# Properties predicted by machine learning for materials that may not exist (not first-principles results)

## YSiN2 (R32, no. 155), (10-10) face
ML-DFT-r2SCAN results
ionization potential (IP): 3.43 eV

## Ru(10-10)/RbTmO2(0001) interface
ML-r2SCAN+rVV10 with HSE06 band edges results
remark: this method failed a lab check; 4f levels left out
Schottky barrier Φ_n: 4.40 eV

## Ti3MnS6 (R-3, no. 148)
ML-DFT-HSE06 results
estimated energy gap: 0.00 eV

## Na2La3Y21Co3 (Immm, no. 71)
ML-DFT-r2SCAN results
formation energy: 0.05 eV/atom

## Re-terminated rhenium diboride-type ReB2(0001) with a TiN(001) overlayer
ML-r2SCAN+rVV10 results
remark: this method failed a lab check
interfacial cleavage energy: 2.80 J m-2

## Ge3Sb4 (Pnma), (100) surface
ML-DFT-r2SCAN results
ionization potential (IP): 4.64 eV

## Ca3Au4Ga4 (Immm, no. 71), neutral Vac_Ga, μ_Ga at the Ga-rich limit
ML-r2SCAN+rVV10 results
E_form: 1.11 eV

## a-SiO2/a-HfO2 heterostructure with a ternary oxide interlayer of 75 cation% Dy and 25 cation% Nd
ML-DFT-r2SCAN results
remark: a learned potential made the glass; this method failed a lab check; the HfO2 is largely crystalline
gate threshold voltage shift: -0.440 V

## film of Si3Al on amorphous SiO2
ML-DFT-r2SCAN results
remark: a learned potential made the glass; this method failed a lab check
metal gate effective work function: 3.96 eV

## TbZn(110)/monoclinic HfZrO4(102) [ferroelectric hafnia (210)] interface
ML-r2SCAN+rVV10 with HSE06 band edges results
remark: this method failed a lab check; 4f levels left out
Schottky barrier Φ_n: 1.07 eV

## Sr5Ca3 (Cmmm, no. 65), (110) face
ML-DFT-r2SCAN results
electron work function: 2.67 eV

## Ca2Sb2S5 (P21/c), (11-2) surface, from the bulk band edges
ML-DFT-HSE06 results
ionization potential (IP): 5.29 eV